Estimated by a model fitted to DFT

According to ML-estimated r²SCAN+rVV10, orthorhombic perovskite barium titanate (100) on a Li2CeP2(10-11) substrate has an ideal work of separation of 1.2 J m-2.
According to ML-estimated r²SCAN+rVV10, AuZn(100) on a thorium tetrachloride (101) substrate (remark: this method failed a lab check: work of separation) has an ideal work of separation of 0.3 J m-2.
At the ML-estimated r²SCAN+rVV10 level, Pm-3n V3Sb(100) on P2/c ScTaO4(110) (remark: this method failed a lab check: work of separation) shows an ideal work of separation of 1.9 J m-2.
At the ML-estimated r²SCAN+rVV10 level, β-Co(111) on a trigonal lanthanum oxide (0001) substrate (remark: this method failed a lab check: work of separation) shows an ideal work of separation of 1.3 J m-2.
At the ML-estimated r²SCAN+rVV10 level, monoclinic HZO(001) [ferroelectric hafnia (100)] on a barium hexafluorotitanate (10-10) substrate shows an ideal work of separation of 1.2 J m-2.
According to ML-estimated r²SCAN+rVV10, indium germanate (110) on a nickel oxide (100) substrate has an ideal work of separation of 1 J m-2.
At the ML-estimated r²SCAN+rVV10 level, platinum(001) deposited on lead(II) oxide (001) (remark: this method failed a lab check: a work of adhesion's change between two substrates) shows an ideal work of separation of 1.4 J m-2.
According to ML-estimated r²SCAN+rVV10, Ti5Se4(110) on an aluminum(100) substrate has an ideal work of separation of 1.2 J m-2.
At the ML-estimated r²SCAN+rVV10 level, aluminum(110) on a Pd2B(010) substrate shows an ideal work of separation of 2.8 J m-2.
According to ML-estimated r²SCAN+rVV10, nickel nitride (0001) on a tungsten mononitride (0001) substrate has an ideal work of separation of 5.8 J m-2.
According to ML-estimated r²SCAN+rVV10, titanium nitride (001) deposited on vanadium carbide (110) (remark: this method has passed no lab check, and failed one on pairs that react) has an ideal work of separation of 2.7 J m-2.
According to ML-estimated r²SCAN+rVV10, Ag5SbS4(110) on an actinium oxide (0001) substrate has an ideal work of separation of 0.9 J m-2.